ML-r2SCAN with HSE06 band edges gives fluorine replacing oxygen in Ti2BiKO6 (Pma2, No. 28) (in the growth that favours it most) (remark: further charges may be stable) a formation energy with Fermi level in mid gap of -0.4 eV.

ML-r2SCAN meta-GGA predicts that Zr3Ir in contact with AlGaSb2 (001) has an interface energy of 0.0 J/m².

ML-r2SCAN meta-GGA predicts that MoFeAl13Nb4 (I4/mmm, No. 139) has a plasma frequency of 2.5 eV.

ML-r2SCAN with HSE06's shift gives amorphous B50Co27Ti23 oxide (remark: a learned potential made the glass; this method failed a lab check) a predicted Tauc gap of 4.2 eV.

ML-r2SCAN+rVV10 with HSE06 band edges predicts that antimony replacing tin in SnZnCuAgTe4 (I-4, No. 82) (remark: further charges may be stable) has a transition level above valence band (+1/0) of 0.2 eV.

ML-r2SCAN+rVV10 predicts that a-Ge0.4Si0.26W0.21Ga0.13O2.145 (remark: a learned potential made the glass) has a formation energy of -2.1 eV/atom.

ML-r2SCAN+rVV10 predicts that a-Si0.87Mg0.13OxNy (N/(N+O) = 0.92) (remark: a learned potential made the glass) has a formation energy of -1.2 eV/atom.

ML-r2SCAN meta-GGA gives Au2Ru2Y2N (C2/m, No. 12) a shear modulus of 48 GPa.